Surrogate-model predictions

According to surrogate HSE06 hybrid DFT, Na substituting for Hf neighboring Nb substituting for Hf in m-HfO₂ (remark: shallow levels aren't counted) has an ε(2−/0) − E_v of 1.38 eV.